# Neural-network predictions for real and hypothetical materials (not first-principles results)

* aluminum gallium bismuth selenide Al₃Ga₂Bi₅Se₁₅ in C2/m: an ML model of an optimally tuned hybrid with spin-orbit coupling predicted band gap E_g 1.58 eV